Properties predicted by machine learning

With ML-r2SCAN meta-GGA, we obtain for a (1 0 0) slab of palladium platinum telluride Pd8PtTe2 (C2/m) a work function of 4.73 eV.